Estimates, from a fitted model

For each compound: ML-estimated melting point [K]; ML-estimated Hill shear modulus [GPa]; ML-estimated volume per atom V₀ [Å³]; ML-estimated characteristic Debye temperature [K]; ML-estimated total thermal conductivity [W/m·K]
Si8P7Rh (P-1), 1425, 68, 17.74, 562, 9.6
Cd2Ge, 711, 26, 22.7, 231, 12.1
SbIF12, 304, 9, 14.93, 192, 1.14
LaPb, 1650, 25, 32.4, 176, 11.6
Cu4Nb2O9 (P-3c1), 1556, 46, 11.72, 398, 2.65
Ba2ZrTe6, 1405, 19, 33.7, 179, 6.2
Ti4AlFe2, 1467, 70, 14.87, 473, 10.0
InCl3, 681, 7.8, 26.5, 166, 1.69
Gd0.95Pr0.05S1.007O0.015, 2483, 48, 21.8, 269, 13.3
CoSiPd2, 1394, 62, 12.99, 326, 22.7
Pt0.73Rh0.27, 1888, 80, 14.71, 284, 62
CaSn(VO4)2 (C2/m), 1526, 38, 13.63, 417, 3.79
KCuBr3, 674, 6.8, 28.3, 140, 0.72
Rb4Tb2Cd2Ge2O11, 1541, 32, 16.79, 300, 1.65
PtBr2, 677, 9, 27.1, 123, 3.78
In3IrI9Br3, 559, 6.6, 38.5, 110, 0.445